Predictions of a model fitted to DFT (not simulated directly)

When YAg2Al2 [I4/mmm] is calculated with ML-r2SCAN, the elastic tensor component C$_{66}$ is 42.7 GPa. When Ge$_{2}$HoPt [Immm] is calculated with ML-r2SCAN, the elastic tensor component C$_{66}$ is 54.6 GPa.